{"compound": "NiAl(110)/spinel-structured ZnGa2O4(001) interface", "method": "ML-r2SCAN+rVV10", "remark": "this method failed a lab check", "work of separation [J/m²]": 1.3}
{"compound": "NiAl(110)/monoclinic tungsten trioxide-structured WO3(−101) interface", "method": "ML-r2SCAN+rVV10", "remark": "this method failed a lab check", "work of separation [J/m²]": 0.8}
{"compound": "RuAl(110)/Sr-terminated orthorhombic perovskite-structured SrSnO3(010) interface", "method": "ML-r2SCAN+rVV10", "remark": "this method failed a lab check", "work of separation [J/m²]": 0.9}
{"compound": "CuAu(101)/matlockite-structured LaOBr(001) interface", "method": "ML-r2SCAN+rVV10", "remark": "this method failed a lab check", "work of separation [J/m²]": 0.4}
{"compound": "La(111)/rock salt-structured NaCl(110) interface", "method": "ML-r2SCAN+rVV10", "remark": "this method failed a lab check", "work of separation [J/m²]": 0.6}
{"compound": "Ir(001) on GaPO4(01−12) (berlinite structure)", "method": "ML-r2SCAN+rVV10", "remark": "this method failed a lab check", "work of separation [J/m²]": 1.3}
{"compound": "Na(110) on V2C(110) (ζ-Fe2N structure)", "method": "ML-r2SCAN+rVV10", "remark": "this method failed a lab check", "work of separation [J/m²]": 1.3}
{"compound": "Mo(110)/delafossite-structured PtCoO2(11−20) interface", "method": "ML-r2SCAN+rVV10", "remark": "this method failed a lab check", "work of separation [J/m²]": 3.9}
{"compound": "Ga(010)/FeB-structured TiSi(110) interface", "method": "ML-r2SCAN+rVV10", "remark": "this method failed a lab check", "work of separation [J/m²]": 2.1}
{"compound": "Ta(110)/V-terminated A15-structured V3Si(001) interface", "method": "ML-r2SCAN+rVV10", "remark": "this method failed a lab check", "work of separation [J/m²]": 4.7}
{"compound": "Fe(110)/Sr-terminated orthorhombic perovskite-structured SrHfO3(010) interface", "method": "ML-r2SCAN+rVV10", "remark": "this method failed a lab check", "work of separation [J/m²]": 1.2}
{"compound": "Ir(111)/wurtzite-structured ZnO(11−20) interface", "method": "ML-r2SCAN+rVV10", "remark": "this method failed a lab check", "work of separation [J/m²]": 1.6}
{"compound": "Hf(0001)/B-type pentoxide-structured Ta2O5(111) interface", "method": "ML-r2SCAN+rVV10", "remark": "this method failed a lab check", "work of separation [J/m²]": 2.8}
{"compound": "Pb(001) on Ti-ended Ti3AlC2(0001) (312 MAX structure)", "method": "ML-r2SCAN+rVV10", "remark": "this method failed a lab check", "work of separation [J/m²]": 2.6}
{"compound": "Sn(100)/zinc blende-structured BAs(110) interface", "method": "ML-r2SCAN+rVV10", "remark": "this method failed a lab check", "work of separation [J/m²]": 1.1}
{"compound": "Rh(001)/Li-terminated γ-LiAlO2-structured LiAlO2(101) interface", "method": "ML-r2SCAN+rVV10", "remark": "this method failed a lab check", "work of separation [J/m²]": 1.0}
{"compound": "Y(0001) on Mo2C(101) (ζ-Fe2N structure)", "method": "ML-r2SCAN+rVV10", "remark": "this method failed a lab check", "work of separation [J/m²]": 3.7}
{"compound": "Al3Sc(111) on Ta2O5(111) (B-type pentoxide structure)", "method": "ML-r2SCAN+rVV10", "remark": "this method failed a lab check", "work of separation [J/m²]": 1.2}
{"compound": "Cu(111)/β-YF3-structured YF3(010) interface", "method": "ML-r2SCAN+rVV10", "remark": "this method failed a lab check", "work of separation [J/m²]": 0.4}
{"compound": "K(110)/delafossite-structured PdCoO2(01−12) interface", "method": "ML-r2SCAN+rVV10", "remark": "this method failed a lab check", "work of separation [J/m²]": 1.5}
{"compound": "CuAu(101)/Al2O3(0001) (corundum type) interface", "method": "ML-r2SCAN+rVV10", "remark": "this method failed a lab check", "work of separation [J/m²]": 1.1}
{"compound": "Sc(0001)/CoO-terminated delafossite-structured PtCoO2(01−11) interface", "method": "ML-r2SCAN+rVV10", "remark": "this method failed a lab check", "work of separation [J/m²]": 5.3}
{"compound": "Os(0001)/α-MoB-structured MoB(112) interface", "method": "ML-r2SCAN+rVV10", "remark": "this method failed a lab check", "work of separation [J/m²]": 5.1}
{"compound": "Tl(0001) on MoSi-ended Mo3Si(001) (A15 structure)", "method": "ML-r2SCAN+rVV10", "remark": "this method failed a lab check", "work of separation [J/m²]": 1.8}
{"compound": "Co(0001)/B-terminated CuAl2-structured Ta2B(001) interface", "method": "ML-r2SCAN+rVV10", "remark": "this method failed a lab check", "work of separation [J/m²]": 4.7}
{"compound": "Ag(001)/monazite-structured LaPO4(010) interface", "method": "ML-r2SCAN+rVV10", "remark": "this method failed a lab check", "work of separation [J/m²]": 0.5}
{"compound": "K(110)/Al2O3(100) (β-gallia type) interface", "method": "ML-r2SCAN+rVV10", "remark": "this method failed a lab check", "work of separation [J/m²]": 0.2}
{"compound": "Ba(110)/X2 oxyorthosilicate-structured Y2SiO5(001) interface", "method": "ML-r2SCAN+rVV10", "remark": "this method failed a lab check", "work of separation [J/m²]": 1.0}
{"compound": "Re(0001)/sinoite-structured Si2N2O(110) interface", "method": "ML-r2SCAN+rVV10", "remark": "this method failed a lab check", "work of separation [J/m²]": 2.2}
{"compound": "Ni(111) on SrO-ended SrTiO3(001) (cubic perovskite structure)", "method": "ML-r2SCAN+rVV10", "remark": "this method failed a lab check", "work of separation [J/m²]": 1.0}
{"compound": "Zn(0001)/Sr-terminated orthorhombic perovskite-structured SrHfO3(010) interface", "method": "ML-r2SCAN+rVV10", "remark": "this method failed a lab check", "work of separation [J/m²]": 0.8}
{"compound": "NiAl(110)/N-terminated TaN(0001) (tungsten carbide type) interface", "method": "ML-r2SCAN+rVV10", "remark": "this method failed a lab check", "work of separation [J/m²]": 3.7}